Calculated results with some random noise added

At the approximate hybrid DFT (HSE06) level, a vacancy on the N sublattice complexed with the H interstitial (V_N–H_i) in β-silicon nitride (remark: the host may rearrange around v_N–H_i(0)) shows a transition level below conduction band (+2/0) of 4.15 eV.

At the approximate hybrid DFT (HSE06) level, Ga on the As site (GaAs) in gallium(III) arsenide shows a transition level below conduction band (-1/-2) of 0.74 eV.

According to approximate hybrid DFT (HSE06), a vacancy on the O sublattice complexed with the H interstitial (V_O–H_i) in wurtzite beryllia (remark: the atom fills the vacancy) has a transition level below conduction band (+1/-1) of 2.62 eV.

At the approximate hybrid DFT (HSE06) level, a Sr substitutional on Hf complexed with a Zr substitutional on Hf (SrHf–ZrHf) in monoclinic hafnium dioxide (remark: the host may rearrange around Sr_Hf–Zr_Hf(+2); the host may rearrange around Sr_Hf–Zr_Hf(+1)) shows a transition level below conduction band (+2/+1) of 5.13 eV.

At the approximate hybrid DFT (HSE06) level, F on O's site next to a vacancy of Al in alpha-Al2O3 (R-3c) (remark: F_O–v_Al(+3) can rearrange into a lower defect; the host may rearrange around F_O–v_Al(+3); the host may rearrange around F_O–v_Al(+2)) shows a transition level below conduction band (+3/+2) of 8.14 eV.

According to approximate hybrid DFT (HSE06), a vacancy on the Ge sublattice complexed with the H interstitial (V_Ge–H_i) in α-quartz germanium oxide (remark: v_Ge–H_i(+1) can rearrange into a lower defect; v_Ge–H_i can rearrange into a lower defect) has a transition level below conduction band (+1/0) of 2.85 eV.

According to approximate hybrid DFT (HSE06), a vacancy on the O sublattice complexed with a vacancy on the O sublattice (VO–VO) in hafnium orthosilicate (I41/amd, tetragonal) has a transition level below conduction band (0/-2) of 1.69 eV.

At the approximate hybrid DFT (HSE06) level, a substitutional B impurity complexed with a substitutional Be impurity (BC–BeC) in cubic diamond (carbon) shows a transition level below conduction band (0/-1) of 4.36 eV.